Predictions of a model fitted to DFT for possibly hypothetical materials (not first-principles results)

| Compound | Space group | Method | Conduction-band effective mass [m0] |
|---|---|---|---|
| Rb$_{2}$ZrBr$_{4}$F$_{2}$ | P$\bar{1}$, no. 2 | ML-r²SCAN+rVV10 | 3.9 |
| Y2Cr2NiSnSe8S | P-1 | ML-r²SCAN+rVV10 | 1.14 |
| Pr$_{4}$Si$_{3}$O$_{12}$ | P$\bar{1}$, no. 2 | ML-DFT-r2SCAN | 1.53 |
| KAgZrBr6 | C2/m | ML-DFT-r2SCAN | 3.1 |
| Sr$_{2}$TeBr$_{2}$ | R$\bar{3}$m, no. 166 | ML-r²SCAN+rVV10 | 0.60 |
| ThNp3O8 | Pm-3m | ML-DFT-r2SCAN | 7.3 |
| InSi$_{3}$N$_{5}$ | Pna2$_{1}$, no. 33 | ML-DFT-r2SCAN | 0.45 |
| Rb2TeCl4 | I4/mmm | ML-DFT-r2SCAN | 0.89 |
| FrK$_{2}$LaF$_{6}$ | C2/m, no. 12 | ML-DFT-r2SCAN | 0.56 |
| Sr$_{6}$CeO$_{8}$ | Fm$\bar{3}$m, no. 225 | ML-DFT-r2SCAN | 23.3 |
| C15H10BrNO4S | P-1 | ML-r²SCAN+rVV10 | 8.4 |
| Zr2PuN4 | Pnma | ML-DFT-r2SCAN | 1.40 |
| GdAt$_{2}$Cl | C2/m, no. 12 | ML-r²SCAN+rVV10 | 11.9 |
| Cs2RbGaAs2 | Ibam | ML-r²SCAN+rVV10 | 0.203 |
| Na$_{2}$Sr$_{4}$Sb$_{6}$PtO$_{21}$ | P2$_{1}$/c, no. 14 | ML-DFT-r2SCAN | 0.39 |
| SnGeTe2 | Pmc21 | ML-r²SCAN+rVV10 | 0.253 |